Estimated by a model fitted to DFT

Compound  Symmetry  System  Functional  Remark  Result
4H-SiC  P63mc  Ni on C's site next to Se on C's site  estimated HSE06  shallow levels aren't counted  position of the +2/+1 level above the VBM 1.22 eV
monoclinic ZrO2  -  one Al atom in place of a host Zr atom with a single Zn atom replacing Zr as its nearest neighbour  estimated HSE06  shallow levels aren't counted  E(+2/+1) − E_VBM 0.29 eV
silicon  -  interstitial F next to interstitial Mn  ML-HSE06  -  binding energy (attraction positive) for F_i(+1) + Mn_i(0) → F_i–Mn_i(+1) 1.26 eV
fluorite CeO2  -  Ta occupying one Ce site adjacent to an interstitial Co atom  ML-predicted HSE06  -  pair binding energy at total charge 0 0.9 eV